ScCu on InAs(110) by ML-r2SCAN => γ<sub>int</sub> -1.11 J/m^2
single-layer WSSe (Se side down)/Pd(100) interface by ML-r2SCAN+rVV10 with HSE06 band edges (remark: this method failed a lab check) => E<sub>c</sub> − E<sub>F</sub> at the interface 1.25 eV
Ti3Tl3C5 (space group P63/mmc) by ML-r2SCAN => incompressibility 100 GPa
Co deposited on AlN(000-1) by ML-r2SCAN with HSE06 band edges (remark: this method failed a lab check) => E<sub>c</sub> − E<sub>F</sub> at the interface 3.04 eV
TiCr3GaFe7Hg (space group Pmmn) by ML-r2SCAN => predicted band gap 0.00 eV
Cu<sub>8</sub>GaHf<sub>32</sub>Ge<sub>7</sub> (space group Cm) by ML-r2SCAN => plasma energy ħω_p 1.94 eV
Ti<sub>4</sub>O<sub>3</sub>N<sub>2</sub> (space group P4/nmm) by ML-r2SCAN => electron-phonon resistivity at 300 K 43.9 μΩ-cm
BeSnNa<sub>2</sub>I<sub>3</sub>Br<sub>3</sub> (space group R3) by ML-r2SCAN => r2SCAN high-frequency relative permittivity 3.64
MoNbTe<sub>3</sub>I (space group C2/m), (001) surface by ML-r2SCAN+rVV10 => E<sub>surf</sub> 0.17 J/m^2
CoAgPO<sub>4</sub> (space group Pnma) by ML-r2SCAN+U+rVV10 => predicted band gap 2.53 eV
TiB<sub>2</sub> deposited on 3C-SiC(001) by ML-r2SCAN => γ<sub>int</sub> 2.72 J/m^2
Nd3Al3Ni4Pd6 (space group Immm) by ML-r2SCAN (remark: 4f levels left out) => predicted band gap 0.00 eV
fcc copper, dilute P impurity by ML-r2SCAN => enthalpy of solution from the pure element 0.19 eV
Co4ZnGe (space group C2/m), (11-2) surface by ML-RPBE => ΔE_N (RPBE) -0.19 eV
Cu<sub>4</sub>Si<sub>3</sub>O<sub>10</sub> (space group I4<sub>1</sub>/amd) by ML-r2SCAN+U and HSE06 => total (electronic + ionic) dielectric constant 6.21
SmGeTe<sub>2</sub> (space group Cmcm), (010) surface by ML-r2SCAN+rVV10 => WF 4.70 eV
CaAg3Al3 (space group P21/m) by ML-r2SCAN => incompressibility 76 GPa
Si0.5625Ge0.34375Sn0.09375/Si0.65625Ge0.34375 on Ge(001) by ML-HSE06 with spin–orbit coupling (remark: this method failed a lab check) => ΔE<sub>v</sub> (Si<sub>0.5625</sub>Ge<sub>0.34375</sub>Sn<sub>0.09375</sub> relative to Si<sub>0.65625</sub>Ge<sub>0.34375</sub>) 0.06 eV
HfN deposited on CdS(000-1) by ML-r2SCAN => γ<sub>int</sub> 0.16 J/m^2
junction between In<sub>0.25</sub>Ga<sub>0.75</sub>As<sub>0.625</sub>Sb<sub>0.375</sub> and AlSb grown on GaAs(001) by ML-HSE06 with spin–orbit coupling (remark: this method failed a lab check) => ΔE<sub>c</sub> (AlSb relative to In<sub>0.25</sub>Ga<sub>0.75</sub>As<sub>0.625</sub>Sb<sub>0.375</sub>) 0.03 eV
CsMn4O8 (space group C2/m), at 300 K by ML-r2SCAN+U => phonon thermal conductivity of the isotopically pure crystal 9.1 W m⁻¹ K⁻¹
Nb<sub>2</sub>Ca<sub>3</sub>O<sub>8</sub> (space group R-3m) by ML-r2SCAN => r2SCAN high-frequency relative permittivity 3.51
NpCuAsS<sub>4</sub> (space group Imma) by ML-r2SCAN+rVV10 => hole eff. mass 1.08 m0
RhLa<sub>2</sub>Ge<sub>2</sub> (space group C2/m), (111) surface by an ML model of the study of adsorption in HSE06+D4 (starting from r2SCAN's structures) => adsorption energy ΔE_H calculated with HSE06+D4 -0.76 eV